# A fitted model's guesses for real and hypothetical materials (not simulated directly)

BaSe₃ (No. 113), S-for-Se substitution, under the most favorable growth conditions for the defect by ML-r2SCAN+rVV10 with HSE06 band edges (remark: further charges may be stable) => defect formation enthalpy with the Fermi energy at midgap 0.12 eV
Ba4GeSiS8 (Pmc21), K on Ba's site by an ML model of the study of a defect (r2SCAN+rVV10, against HSE06's band edges, with one trapped carrier's self-interaction removed) (remark: further charges may be stable) => defect formation energy at mid-gap under the most favorable growth conditions -0.40 eV
Ru₄ThAs₁₀P₂ (No. 44), Y-for-Th substitution, under the most favorable growth conditions for the defect by ML-r2SCAN with HSE06 band edges (remark: further charges may be stable) => defect formation enthalpy with the Fermi energy at midgap 0.41 eV
WSn₃O₆ (No. 15), Zr interstitial by an ML model of the study of a defect (r2SCAN+rVV10, against HSE06's band edges) (remark: further charges may be stable) => defect formation energy at mid-gap under the most favorable growth conditions 2.91 eV